{"formula": "Ge(110)/Hf2Ni interface", "xc": "ML-r²SCAN", "interface energy per unit area [J/m²]": -0.02}
{"formula": "amorphous SiO2/HfO2 with an oxide layer of 50% P and 50% La", "xc": "ML-r²SCAN", "remark": "a learned potential made the glass; this method failed a lab check; the HfO2 is largely crystalline", "V_t shift [V]": -0.494}
{"formula": "fluorite-type NiSi2(110) on a tetragonal Hf5Te4(110) substrate", "xc": "ML-r2SCAN+rVV10", "remark": "this method failed a lab check", "work of separation [J/m²]": 1.27}
{"formula": "Cu2CdTi(AsO4)2", "sg": "C2/m", "xc": "ML-r2SCAN+U", "modulus of rigidity (G) [GPa]": 33.4}
{"formula": "hexagonal Co(10-10)/cubic NaCl(100) interface", "xc": "ML-r2SCAN+rVV10 with HSE06 band edges", "remark": "this method failed a lab check", "n-type SBH [eV]": 2.44}
{"formula": "monoclinic ZnSiO3(110)/rhombohedral KPrTe2(0001) interface", "xc": "ML-r2SCAN+rVV10 with HSE06 band edges", "remark": "4f levels left out", "valence band discontinuity ΔE_v (positive if higher in ZnSiO3) [eV]": -4.90}
{"formula": "TiFeRuSi", "sg": "F-43m", "case": "As substituting for Si (As_Si)", "xc": "ML-r2SCAN with HSE06 band edges", "remark": "further charges may be stable", "(+1/0) thermodynamic transition level above the valence band edge [eV]": 1.31}
{"formula": "Sr2SnO4", "sg": "I4/mmm", "case": "O migration by the vacancy mechanism, charge: -2, path: the easiest", "xc": "ML-r2SCAN on a learned potential's paths", "migration barrier E_m [eV]": 0.47}
{"formula": "half-Heusler LiAlSi(110) on a hexagonal K3P(10-10) substrate", "xc": "ML-r2SCAN+rVV10", "remark": "this method failed a lab check", "work of separation [J/m²]": 0.67}
{"formula": "Ir(111) on BAs(110) (zinc blende structure)", "xc": "ML-r2SCAN+rVV10", "remark": "this method failed a lab check", "work of separation [J/m²]": 2.84}
{"formula": "3C-SiC(001)/Ru interface", "xc": "ML-r²SCAN", "interface energy per unit area [J/m²]": 1.93}
{"formula": "CaMoO4(112)/Mo(110) interface", "xc": "ML-r2SCAN+rVV10", "remark": "this method failed a lab check", "work of separation [J/m²]": 1.49}
{"formula": "Mg2Be3In4TeSe10", "sg": "P-1", "xc": "ML-r2SCAN+rVV10", "effective mass of holes [m_e]": 1.08}
{"formula": "AlGaSb2(110)/HfC interface", "xc": "ML-r²SCAN", "interface energy per unit area [J/m²]": 1.06}
{"formula": "molybdenum", "case": "single niobium impurity atom", "xc": "ML-r²SCAN", "solution enthalpy referenced to the pure solute element [eV]": -0.48}
{"formula": "ScVO4", "sg": "Pnc2", "case": "Na on Sc's site, in the growth that favours it most", "xc": "ML-r2SCAN with HSE06 band edges", "remark": "further charges may be stable", "E_form (E_F at midgap) [eV]": 2.21}